Surrogate-model predictions for possibly hypothetical materials (not simulated directly):

According to an ML model of a dielectric-dependent hybrid+SOC, the interface of AgTa0.25Nb0.75O3 with Y0.5Bi0.5Sc0.75Lu0.25O3 grown on BaSnO3(001) (remark: this method failed a lab check) has a conduction band offset ΔEc (positive if lower in AgTa0.25Nb0.75O3) of 1.81 eV.
According to an ML model of a dielectric-dependent hybrid+SOC, BiInO3/BaSnO3 on Ba0.5Ca0.5HfO3(001) (remark: this method failed a lab check) has a conduction band offset ΔEc (positive if lower in BiInO3) of -1.50 eV.